Estimated by a model fitted to DFT

ML-predicted HSE06 run on zircon-type HfSiO4, P-Na pair (P_Hf–Na_i) (remark: shallow levels aren't counted) finished: (2+/0) thermodynamic transition level above the valence band edge = 4.03 eV
ML-HSE06 run on α-Ge, In-C pair (In_Ge–C_i) (remark: shallow levels aren't counted) finished: (0/−) thermodynamic transition level above the valence band edge = 0.46 eV